# Approximate values from a learned model

When K2PbTe2 [Cmc21] is calculated with ML-DFT-HSE06, the estimated band gap is 1.52 eV.
We ran ML-r2SCAN+rVV10 on the V(110)–B-type pentoxide-type Nb$_2$O$_5$(110) interface (remark: this method failed a lab check) and found that its work of separation is 3.12 J/m².
We ran ML-r2SCAN+rVV10 on the (013) surface of Ce24AuSb7S48 [P1] and found that its surface energy is 0.68 J/m².
We ran ML-DFT-r2SCAN on tetragonal La$_2$AgCuO$_2$S$_2$ [P-4m2] and found that its static permittivity is 23.3.
We ran ML-r2SCAN+rVV10 on Ga2S3 [P21/c] (temperature: 300) and found that its mean lattice thermal conductivity with one isotope of each element at 300 K by the Boltzmann equation in r2SCAN is 3.3 W/(m K).
We ran ML-r2SCAN+rVV10 on triclinic C$_{12}$H$_{32}$N$_{22}$Yb$_2$ [P-1] and found that its shear modulus is 8.5 GPa.
When the HgMgTe (Hg content 18.75%)/HgCdTe (Hg content 68.75%) heterojunction (substrate: CdTe(001)) is calculated with ML-HSE06+SOC (remark: this method failed a lab check), the electron barrier from the first layer into the second is -1.23 eV.
We ran ML-DFT-r2SCAN on dilute-limit Hf incorporation in cubic gallium [Pm-3n] and found that its heat of solution from its element is -0.69 eV.